Estimated by a model fitted to DFT

Q: What does estimated r2SCAN meta-GGA give for diffusion of interstitial P in 4H-silicon carbide (space group P63mc, No. 186) (singly positive)?
A: The migration barrier is 1.76 eV.